Crystal, Functional, Remark, Result
Ta2C on AlP(001), ML-r2SCAN, -, γ_int 1.2 J/m2
"a-SiO2/(Pr,P)O_x/a-HfO2 (Pr:P = 75:25 in the interlayer)", ML-r2SCAN, a learned potential made the glass; this method failed a lab check; the HfO2 is largely crystalline, V_t shift -0.52 V